Within ML-r²SCAN, AsAuPtS₂ (Cmc2₁) is found to have a valence band DOS mass of 1.0 m_0.
Ca₂Mg₃S₉Sr₄ (Pnma) was studied in ML-r²SCAN+rVV10, where its valence band DOS mass equals 1.7 m_0.
BaNp₃Pb₃S₁₀ (Pbam) was studied in ML-r²SCAN+rVV10, where its valence band DOS mass equals 2.1 m_0.
AlMnW2O8 (P1) was studied in ML-r²SCAN+U, where its valence band DOS mass equals 12 m_0.
Within ML-r²SCAN, RbCu2F5 (C2/c) is found to have a valence band DOS mass of 14 m_0.
Within ML-r²SCAN, Ca₃K₂O₆Pu (C2/m) is found to have a valence band DOS mass of 12 m_0.
Within ML-r²SCAN, F₃PbRb (R32) is found to have a valence band DOS mass of 0.9 m_0.
Within ML-r²SCAN, CuIO₃V (P1̄) is found to have a valence band DOS mass of 3.7 m_0.
As₂Mg₂Zn (P3̄m1) was studied in ML-r²SCAN+rVV10, where its valence band DOS mass equals 1.3 m_0.
RbCeHgO3 (Cmmm) was studied in ML-r²SCAN, where its valence band DOS mass equals 11 m_0.
Within ML-r²SCAN+rVV10, NaAl8Te10Se2 (C2/c) is found to have a valence band DOS mass of 4 m_0.
K2Tl2CaCl6 (C2/m) was studied in ML-r²SCAN+rVV10, where its valence band DOS mass equals 3.5 m_0.
Al₄CaO₇ (I4/m) was studied in ML-r²SCAN, where its valence band DOS mass equals 6 m_0.
Within ML-r²SCAN, Li₃S₃Sc (R3̄) is found to have a valence band DOS mass of 1.6 m_0.
CaCl₂Cs₂O₆V₂ (P1̄) was studied in ML-r²SCAN, where its valence band DOS mass equals 10 m_0.
Within ML-r²SCAN, Np2B2TeMoSO3 (Pc) is found to have a valence band DOS mass of 5 m_0.
Na2Sc2USe6 (C2/m) was studied in ML-r²SCAN+rVV10, where its valence band DOS mass equals 9 m_0.
Within ML-r²SCAN, AlCr₂NbO₁₁Rb₂ (P2/c) is found to have a valence band DOS mass of 10 m_0.
Se₃Si₂Te (Cm) was studied in ML-r²SCAN+rVV10, where its valence band DOS mass equals 2.4 m_0.
Within ML-r²SCAN, Cs₄Fr₂H₂₇Mn₃ (P6₃/mmc) is found to have a valence band DOS mass of 20 m_0.
C₁₀H₈CdCl₂N₂ (C2/c) was studied in ML-r²SCAN+rVV10, where its valence band DOS mass equals 6 m_0.
Within ML-r²SCAN+rVV10, Ba₂SiTe₄ (P2₁/c) is found to have a valence band DOS mass of 1.0 m_0.
Br₁₂EuLa₆Th (Cm) was studied in ML-r²SCAN+rVV10, where its valence band DOS mass equals 5 m_0.
Within ML-r²SCAN, Ba₂KO₆Tc (P2₁/c) is found to have a valence band DOS mass of 12 m_0.